Learned estimates of DFT results for known or invented materials:

[ML-r²SCAN] crystalline technetium deposited on hafnium oxide (remark: a learned potential made the glass): unrelaxed W_sep = 2.20 J m-2
[ML-r²SCAN] Ru3Pt on amorphous ZrO2 (remark: a learned potential made the glass): unrelaxed W_sep = 1.96 J m-2
[ML-r²SCAN] largely disordered YMg deposited on zirconia, interfacial oxygen 2 nm⁻² (remark: a learned potential made the glass): unrelaxed W_sep = 4.39 J m-2
[ML-r²SCAN] largely disordered Hf3Ba deposited on zirconia, interfacial oxygen 7 nm⁻² (remark: a learned potential made the glass): unrelaxed W_sep = 3.52 J m-2
[ML-r²SCAN] crystalline Ag3Nb on amorphous ZrO2 (remark: a learned potential made the glass): unrelaxed W_sep = 1.82 J m-2
[ML-r²SCAN] largely disordered scandium deposited on zirconia, interfacial oxygen 4.5 nm⁻² (remark: a learned potential made the glass): unrelaxed W_sep = 4.96 J m-2
[ML-r²SCAN] crystalline Ta3WN4 deposited on hafnium oxide (remark: a learned potential made the glass): unrelaxed W_sep = 1.31 J m-2
[ML-r²SCAN] crystalline TiTaN2 deposited on alumina (remark: a learned potential made the glass): unrelaxed W_sep = 0.88 J m-2
[ML-r²SCAN] crystalline NbYN2 deposited on zirconia (remark: a learned potential made the glass): unrelaxed W_sep = 2.60 J m-2
[ML-r²SCAN] largely disordered HfSr deposited on alumina, interfacial oxygen 4.5 nm⁻² (remark: a learned potential made the glass): unrelaxed W_sep = 3.11 J m-2
[ML-r²SCAN] Zr3Y deposited on silica (remark: a learned potential made the glass): unrelaxed W_sep = 3.06 J m-2
[ML-r²SCAN] Cu3Al on amorphous ZrO2 (remark: a learned potential made the glass): unrelaxed W_sep = 1.54 J m-2
[ML-r²SCAN] Re3Be deposited on alumina (remark: a learned potential made the glass): unrelaxed W_sep = 2.41 J m-2
[ML-r²SCAN] crystalline Ta3Ni deposited on alumina (remark: a learned potential made the glass): unrelaxed W_sep = 3.27 J m-2
[ML-r²SCAN] IrMn deposited on zirconia (remark: a learned potential made the glass): unrelaxed W_sep = 2.41 J m-2
[ML-r²SCAN] Hf3Co deposited on silica (remark: a learned potential made the glass): unrelaxed W_sep = 2.98 J m-2